# Approximate values from a learned model for possibly hypothetical materials (not first-principles results)

| formula | functional | remark | ideal work of separation [J/m^2] |
|---|---|---|---|
| Pt(111) on KCl(001) (rock salt structure) | ML-r2SCAN+rVV10 | this method failed a lab check | 0.50 |
| Mg (0001)/rock salt-structured TaN (110) interface | ML-r2SCAN+rVV10 | this method failed a lab check | 2.57 |
| Cd (0001)/HfSi2 (111) interface | ML-r2SCAN+rVV10 | this method failed a lab check | 1.18 |
| Hf (0001)/Sr-terminated SrVO3 (001) interface | ML-r2SCAN+rVV10 | this method failed a lab check | 1.99 |
| Cu3Au (111)/LaScO3 (001) interface | ML-r2SCAN+rVV10 | this method failed a lab check | 1.13 |
| CuAu (101)/Al2SiO5 (101) interface | ML-r2SCAN+rVV10 | this method failed a lab check | 0.66 |
| Sr (001)/La2O3 (0001) interface | ML-r2SCAN+rVV10 | this method failed a lab check | 0.61 |
| Re(0001) on ThO2(111) (fluorite structure) | ML-r2SCAN+rVV10 | this method failed a lab check | 1.34 |